Surrogate-model predictions

Task: estimate the ML-r2SCAN+rVV10 result for cubic Nb3Ge (100) deposited on cubic Al (100).
Answer: work of separation W_sep 3.85 J m⁻²

Q: What does ML-r2SCAN+rVV10 give for tetragonal Rb2CaH4 (001) deposited on trigonal MgCl2 (0001)?
A: The work of separation W_sep is 0.14 J m⁻².

Task: estimate the ML-r2SCAN+rVV10 result for hexagonal LaGa2 (10-11) deposited on trigonal SiTe2 (0001).
Answer: work of separation W_sep 1.27 J m⁻²

Task: estimate the ML-r2SCAN+rVV10 result for cubic Ag (100) deposited on tetragonal CoSn2 (100).
Answer: work of separation W_sep 1.61 J m⁻²

Q: What does ML-r2SCAN+rVV10 give for trigonal Ti3O (10-10) deposited on hexagonal GaN (10-10) (remark: this method failed a lab check: work of separation)?
A: The work of separation W_sep is 3.19 J m⁻².

Q: What does ML-r2SCAN+rVV10 give for W (111) [Im-3m] deposited on tetragonal TaNi2 (110)?
A: The work of separation W_sep is 5.4 J m⁻².

Q: What does ML-r2SCAN+rVV10 give for Fm-3m Ag(111) on P42/mnm MoO2(001)?
A: The work of separation W_sep is 1.29 J m⁻².

Task: estimate the ML-r2SCAN+rVV10 result for orthorhombic Ag3Sn (100) deposited on cubic MgPd (110).
Answer: work of separation W_sep 2.14 J m⁻²